Approximate values from a learned model for materials that may not exist

Calculations on Mg2CdBr6 in P-31m with ML-r2SCAN+rVV10 yield a mean electron effective mass of 0.36 m_e.

With ML-r²SCAN, we obtain for AgRbSiO3 in C2/m a mean electron effective mass of 0.63 m_e.

Calculations on Cs2KYbBr6 in Fm-3m with ML-r2SCAN+rVV10 yield a mean electron effective mass of 17.9 m_e.

Calculations on ZnAl2Te4 (zinc aluminum telluride) in I-4 with ML-r2SCAN+rVV10 yield a mean electron effective mass of 0.39 m_e.

Calculations on La2CoPdO6 in R-3 with ML-r2SCAN+U yield a mean electron effective mass of 1.98 m_e.

Calculations on ordered ZnSe0.5Te0.5 in P321 with ML-r2SCAN+rVV10, without spin-orbit coupling, over all directions yield a mean electron effective mass of 0.137 m_e.

With ML-r2SCAN+rVV10, we obtain for TlAgICl in P3m1 a mean electron effective mass of 0.49 m_e.

Calculations on Sr4NiGe2B8O19 in Cmm2 with ML-r2SCAN+U+rVV10 yield a mean electron effective mass of 15.9 m_e.

With ML-r2SCAN+U, we obtain for CoW2As2O10 in C2/c a mean electron effective mass of 2.62 m_e.

With ML-r2SCAN+U, we obtain for Ca2Al2O5 (dicalcium aluminate) in Pnma a mean electron effective mass of 0.49 m_e.

With ML-r2SCAN+rVV10, we obtain for SrAu2SnTe4 in I222 a mean electron effective mass of 0.36 m_e.

With ML-r2SCAN+rVV10, we obtain for Si2SbAs3S10 in Pmma a mean electron effective mass of 0.69 m_e.

With ML-r2SCAN+rVV10, we obtain for In2SnI8 in C2/m a mean electron effective mass of 0.62 m_e.

With ML-r²SCAN, we obtain for CdCr2Se4 (cadmium chromium selenide) in C2/m a mean electron effective mass of 0.89 m_e.

With ML-r2SCAN+rVV10, we obtain for CrTi2O7 in P-3 a mean electron effective mass of 2.06 m_e.

With ML-r²SCAN, we obtain for CuPdSbS3 in P2_12_12_1 a mean electron effective mass of 0.67 m_e.

With ML-r2SCAN+rVV10, we obtain for Tl2Ag2ThSe4 in C2/m a mean electron effective mass of 0.53 m_e.

With ML-r2SCAN+U, we obtain for Cs2VOF4·H2O in C2/c a mean electron effective mass of 14.4 m_e.

Calculations on C7H7IO in Pca2_1 with ML-r2SCAN+rVV10 yield a mean electron effective mass of 4.2 m_e.

Calculations on Li3Tb3ZrTe2O12 in P4_12_12 with ML-r²SCAN yield a mean electron effective mass of 1.73 m_e.

With ML-r²SCAN, we obtain for Y4MoWO12 in R-3m a mean electron effective mass of 3.5 m_e.

Calculations on K4NpPu3S8 in R-3m with ML-r2SCAN+rVV10 yield a mean electron effective mass of 12.1 m_e.

With ML-r²SCAN, we obtain for Na3(CO3)Cl in R-3c a mean electron effective mass of 0.54 m_e.

Calculations on GaFe7N8 in Cm with ML-HSE06 with spin-orbit coupling where it matters, over all directions yield a mean electron effective mass of 2.10 m_e.

Calculations on Cs3Rb2HgF9 in Cm with ML-r²SCAN yield a mean electron effective mass of 17.6 m_e.

Calculations on C26H40CrBr2O2 in P-1 with ML-r2SCAN+rVV10 yield a mean electron effective mass of 18.8 m_e.

Calculations on MgAu2F8 in C2/m with ML-r2SCAN+rVV10 yield a mean electron effective mass of 1.75 m_e.

Calculations on ErAu3(CN)6·3H2O in P6_3/mcm with ML-r2SCAN+rVV10 yield a mean electron effective mass of 0.42 m_e.

Calculations on Pd(O2)F2 in P-1 with ML-r2SCAN+rVV10 yield a mean electron effective mass of 3.2 m_e.

Calculations on C8H10Br2N6Zn in P-1 with ML-r2SCAN+rVV10 yield a mean electron effective mass of 7.5 m_e.

With ML-r2SCAN+rVV10, we obtain for RaInAg2BTe2Se4 in Imm2 a mean electron effective mass of 0.37 m_e.

With ML-r²SCAN, we obtain for Rb2Na12S7 in P-3 a mean electron effective mass of 0.31 m_e.